LiLa$_2$O$_2$(AsO$_4$) (P2/c)
functional: ML-HSE06
predicted band gap: 5.53 eV

SnDy2Te4 (P2/m)
functional: ML-HSE06
remark: 4f levels left out
predicted band gap: 1.22 eV

Ac2AlVO6 (C2/m)
functional: ML-HSE06
predicted band gap: 2.77 eV

ZrTiN (P3m1)
functional: ML-HSE06
predicted band gap: 0.00 eV